All results below come from a machine-learned surrogate that estimates what the named method would give; none is a calculation or measurement. Some random noise has been added.

Entry for interstitial copper adjacent to bromine on a lattice site in diamond-cubic Ge (Fd-3m): ML-predicted HSE06 binding energy E_b for neutral pair from neutral constituents (energy released on pairing) = 1.9 eV.
When the Rh (001)/X1 oxyorthosilicate-structured La2SiO5 (-101) junction incorporating Cl impurities at 1.1e15 cm⁻² (remark: not checked against measurements) is treated with ML-predicted r2SCAN, the separation energy per unit area (after relaxation, impurity kept on the side that minimizes the energy) is 0.6 J/m².
ML-predicted r2SCAN | one In atom in place of a host Si atom at the junction of Nb3Ge (A15) and Si (001) (remark: an idealized interface) | solute segregation energy (energy with the dopant at its preferred interface site less that with it in the semiconductor) | -1.4 eV
With ML-predicted HSE06, the binding energy (positive if they attract) (between neutral defects) for the Bi_{Ge}–Ca_{Ge} center in germanium (Ge) is 1.43 eV.
We consider In on the Ge sublattice at the interface of Ge (001) with an overlayer of YGe (CrB type) (remark: an idealized interface), for which the ML-predicted r2SCAN energy of segregation (dopant at the optimal interface site minus dopant in the semiconductor) is -0.9 eV.
ML-predicted r2SCAN work of adhesion (energy per area to part the interface into relaxed surfaces, leaving the impurity where the energy is lower) for the interface between Ta (110) and TiO2-ended cubic perovskite-structured SrTiO3 (001) containing F at an areal density of 6.6 nm^-2 (remark: not checked against measurements): 1.1 J/m².
When Hf on In's site next to Y on In's site in bixbyite In2O3 (Ia-3) is treated with ML-predicted HSE06, the association energy for neutral pair from neutral constituents (> 0 is attractive) is about 0.5 eV.
If you need the neutral-pair binding energy (positive when the pair is more stable than its separate neutral parts) for WS2 monolayer with the Cl-on-S substitution sitting right next to one Cl atom in place of a host S atom, ML-predicted HSE06 gives 1.24 eV.
The ML-predicted r2SCAN number for the interface segregation energy (lowest-energy interface site minus semiconductor bulk site) of Se on a host lattice site at the interface of AlLaO3 on Ge (001) (remark: an idealized interface; a learned potential made the glass) is about -1.68 eV.
The ML-predicted r2SCAN+rVV10 relaxed work of separation (cost per unit area of detaching the film, with the impurity on the more favourable face) for Mo (110) on rock salt-structured NbC (001) with 5.0 C atoms per square nanometre trapped beneath the film (remark: this method has passed no lab check, and failed one on pairs that react) is 3.1 J/m².
Property: binding energy Eb for neutral defects (energy released on pairing); system: N on Te's site next to Pt on Cd's site in zinc-blende CdTe (F-43m); ML-predicted HSE06 value: about 0.93 eV.
When B-type pentoxide-structured Ta2O5 (111) coated with Ir (111), with 4.0e14 atoms/cm² of Cl at the boundary (remark: this method failed a lab check: a work of adhesion's change between two substrates) is treated with ML-predicted r2SCAN+rVV10, the separation energy per unit area (after relaxation, impurity kept on the side that minimizes the energy) is 0.24 J/m².
Going by ML-predicted r2SCAN, the dopant segregation energy (positive if the dopant prefers the semiconductor interior to every interface site) for the B_i defect at the SiGe (110) face beneath a layer of VCoSi (remark: an idealized interface) should be -4.4 eV.
For the separation energy per unit area (after relaxation, impurity kept on the side that minimizes the energy) for Nb (110) on Ta-ended CuAl2-structured Ta2B (001) with 1.5 F atoms per square nanometre between them (remark: not checked against measurements), the ML-predicted r2SCAN value is 3.6 J/m².
We report the ML-predicted r2SCAN interfacial dopant segregation energy for one Nb atom in an interstitial position at an interface site in the Y/Si (111) stack (remark: an idealized interface) as -1.3 eV.
